Lu2Se3 (room temperature) — ML-estimated workfunction: 3.6 electronvolts
Nominal ML-estimated work function Φ of SI: 4.06 electronvolts